# Estimates from a network trained on simulations for known or invented materials

Sr4AgAu (Amm2) was studied in ML-r2SCAN+rVV10, where its plasma frequency equals 2.78 eV. S diffusing interstitially in ordered PbTe0.5S0.5 (R-3m, No. 166) (path: the easiest) was studied in ML-HSE06 on a learned potential's paths, where its migration barrier equals 0.57 eV. Within an ML model of a dielectric-dependent hybrid + spin-orbit coupling, the junction between SrZr0.75Sn0.25O3 and AgNbO3 on YScO3(001) (remark: this method failed a lab check) is found to have an electron barrier from the first layer into the second of -2.78 eV. Within ML-r2SCAN with HSE06 band edges, ZrRu on β-Ga2O3(-201) (remark: this method failed a lab check) is found to have an electron barrier of -0.20 eV. The (011) surface of MgGe (Pnma) was studied in ML-r2SCAN, where its adsorption energy of NH3 by r2SCAN equals -0.92 eV. monolayer SnSe2 on WSi2(110) was studied in ML-r2SCAN+rVV10 with HSE06 band edges (remark: this method failed a lab check), where its electron barrier equals 0.11 eV. Zn2LiSb (Fm-3m, No. 225) was studied in ML-r2SCAN, where its formation energy equals -0.07 eV per atom. Y2Ge2O7 (P2_1/m, No. 11) was studied in ML-r2SCAN, where its electronic permittivity by r2SCAN equals 3.36. The dilute limit of Cr doping in fcc Pd was studied in ML-r2SCAN, where its heat of solution from its element equals -0.69 eV. Within ML-r2SCAN, MgCd2(PO4)2 (P-1) is found to have a hole mass of 3.5 m_e. Within ML-HSE06+D3, Be3MgSb2Se4S3 (Ccc2, No. 37) is found to have an estimated band gap of 2.14 eV. Within ML-r2SCAN+rVV10, orthorhombic Bi2GeO5(100)/tetragonal Ta2Ni(110) (remark: this method failed a lab check) is found to have a work of separation of 4.45 J/m². Within ML-r2SCAN, Sc2Bi (Cmcm) is found to have a formation energy of -0.59 eV per atom. Within ML-r2SCAN with hybrid band edges, Ge covered by amorphous Sm2Zr2O7 (remark: a learned potential made the glass; this method failed a lab check; 4f levels left out) is found to have an electron barrier of 2.46 eV. Within ML-r2SCAN, Al2Rh (Fd-3m, No. 227) is found to have a bulk modulus of 157 GPa. The (100) surface of KY2CuTeSe3 (F-43m) (from the bulk band edges) was studied in ML-HSE06, where its ionization potential equals 4.76 eV.